Approximate values from a learned model for materials that may not exist (not simulated directly)

| compound | symmetry | case | method | result |
|---|---|---|---|---|
| ScAg2Al (210) | Fm-3m | - | ML-RPBE | adsorption energy of C by RPBE 1.91 eV |
| Au2SnGe | Pmmn | (001) surface | ML-BEEF-vdW, on RPBE's structures | adsorption energy of H by BEEF-vdW 0.25 eV |
| Hf6Mg2Cd4C9 | Pmn21 | (110) surface | ML-RPBE | adsorption energy of CO by RPBE -1.34 eV |
| Sr3Hf2O7 (001) | I4/mmm | - | an ML model of the study of adsorption in HSE06 (starting from r²SCAN's structures) | adsorption energy of F by HSE06 0.88 eV |
| Ir4RhGe3 | Pm | (011) surface | an ML model of the study of adsorption in HSE06+D4 (starting from r²SCAN's structures) | adsorption energy of CO by HSE06+D4 -2.51 eV |
| BaAl2HfO6 (1-11) | P-1 | - | an ML model of the study of adsorption in HSE06 (starting from r²SCAN+rVV10's structures) | adsorption energy of O by HSE06 2.55 eV |
| La24Co4Pd3Pt8Rh (110) | P4/nmm | - | ML-DFT-r2SCAN | adsorption energy of O by r2SCAN -2.96 eV |
| NiGaSi (102) | P4/nmm | - | ML-RPBE | adsorption energy of OH by RPBE -0.56 eV |
| La2Ni4AgGe3 | P-4m2 | (001) surface | ML-RPBE | adsorption energy of N by RPBE -0.53 eV |
| Ir4AlPt3 (100) | Pmmm | - | ML-DFT-r2SCAN | adsorption energy of N by r2SCAN -0.39 eV |
| ZrNbB2 | P4/nmm | (001) surface | ML-DFT-r2SCAN | adsorption energy of H by r2SCAN -0.93 eV |
| Nb4MoO13 | P1 | (010) surface | ML-DFT-r2SCAN | adsorption energy of H2O by r2SCAN -1.21 eV |